Estimates, from a fitted model

For each compound: ML-estimated band gap energy [eV]; ML-estimated enthalpy of formation from the elements [eV atom⁻¹]; ML-estimated average atomic volume [Å³/atom]
K2LiBP2: 2.4 -0.55 25
Na2ReF6: 3.2 -2.65 13.5
Zn0.56Hg0.44S: 1.8 -0.63 22
RbNdGeH2O5: 5.0 -2.24 13.4
Sr2CdAs1.85N0.15: 1.1 -0.97 28
Ga1.9Cu0.66S2.34: 2.3 -0.84 19.9
LaTlTe2: 1.3 -1.25 37
In2FeO4: 2.0 -1.79 12.6
Al0.64In0.1235Cd0.0065Ga0.23N: 4.2 -1.20 11.3
KPrZnTe3: 1.7 -1.23 34
PrNbO4: 4.5 -3.39 13.6
Rb2KLuBr6: 5.5 -2.13 37
NbO1.96P0.04: 0.63 -2.75 11.8
Ag0.06Na0.94S2: 2.2 -0.69 23
Ba3Lu2Cd5O11: 2.8 -2.39 15.3
Pr0.96Nd0.04VO4: 3.3 -3.15 14.6